Machine-learning estimates, not calculations

Calculations on the nearest-neighbour configuration of Li occupying one In site and a single Ga atom replacing P in zinc-blende InP (F-43m) with ML-predicted HSE06 (remark: shallow levels aren't counted) yield a thermodynamic -1/-2 level above the valence band of 1.32 eV.

With estimated HSE06, we obtain for a vacancy of Ga next to interstitial vanadium (V, which isn't a vacancy) in zinc-blende GaSb (F-43m) a binding energy Eb for Fermi energy at mid-gap (positive if bound) of 1.21 eV.

With ML-HSE06, we obtain for the C_Te-K_Zn pair in zinc-blende ZnTe a binding energy of the pair in charge state 0 of 1.19 eV.

With ML-predicted HSE06, we obtain for the nearest-neighbour configuration of Ti at a site normally held by Mo and Mo substituting for S in 2H-MoS2 (remark: shallow levels aren't counted) a +1/0 level relative to the VBM of 0.02 eV.

Calculations on a complex of a C_Si substitution and interstitial K in 4H-SiC with surrogate HSE06 yield a binding energy (positive if they attract) (between neutral defects) of 0.49 eV.

Calculations on a complex of tellurium on the oxygen site and a potassium atom at an interstitial site in beta-Ga2O3 (C2/m) with ML-estimated HSE06 (remark: shallow levels aren't counted) yield a +3/+1 level, VBM-referenced of 1.3 eV.

Calculations on W substituting for In in the first coordination shell of a single Sc atom replacing In in InGaZnO4 (P2/m) (an ordered alloy) with estimated HSE06 yield a binding energy of the +2 complex of 0.13 eV.

Calculations on Y occupying one Ga site in the first coordination shell of a vacant N site in wurtzite GaN with ML-estimated HSE06 (remark: shallow levels aren't counted) yield a ε(+3/+2) − E_V of 0.33 eV.

With ML-estimated HSE06, we obtain for Au on Si's site next to Pt on Si's site in diamond cubic Si (remark: shallow levels aren't counted) a thermodynamic -1/-2 level above the valence band of 1.04 eV.

Calculations on the first-neighbour pair formed by the C-on-O substitution and the Si monovacancy in α-quartz SiO2 with surrogate HSE06 yield a fixed-charge binding energy for C_O(0) + v_Si(-2) → C_O–v_Si(-2) of 5.29 eV.

With ML-estimated HSE06, we obtain for the N_O-P_Al complex in corundum (Al2O3) a binding energy of the -5 complex of -0.94 eV.

With ML-predicted HSE06, we obtain for Ge at an interstitial site with C at a site normally held by O as its nearest neighbour in alpha-quartz GeO2 (P3121) a binding energy at E_F = the host's own trapped hole's level of -1.02 eV.